Values estimated by a neural network for materials that may not exist.

ML-DFT (PBEsol) gives TaVSi [P4/nmm] a bulk modulus B of 218 GPa.
ML-DFT (r2SCAN) predicts that SrCdN₂O₆F₂ [Pnma] has an estimated energy band gap of 4.03 eV.
ML-HSE06 on a learned potential's paths predicts that migration of the Ga vacancy in gallium(III) nitride (GaN) [Fm3̄m] (ion charge: 3, path: the easiest) has a migration energy of 1.47 eV.
ML-HSE06+SOC predicts that In0.25Ga0.75As/Cd0.9375Mg0.0625S0.3125Se0.5625Te0.125 on InP(001) (remark: this method failed a lab check) has a conduction band offset ΔEc (positive if lower in In₀.₂₅Ga₀.₇₅As) of 0.01 eV.
ML-r2SCAN+rVV10 predicts that BeZn₂P₂ (011̄1) [P3̄m1] has a valence band maximum below the vacuum level of 4.57 eV.
ML-DFT (r2SCAN) predicts that ZnCo₂SeS₃ [Imm2] has an effective mass of electrons of 0.89 m₀.
ML-DFT (r2SCAN) predicts that Ca₂GaCu₂Ge₃Sb₂ [Ima2] has an unscreened plasma frequency of 3.97 eV.
ML-r2SCAN+U predicts that TlInO₂ [R3̄m] has an estimated energy band gap of 0.76 eV.